Calculated results with some random noise added

1. 4H-carborundum [P6₃mc], Al dopant on a Si site next to a P dopant on a Si site (Al_Si–P_Si): approximate DFT-HSE06 E_bind (neutral defects, positive = bound) 2.6 eV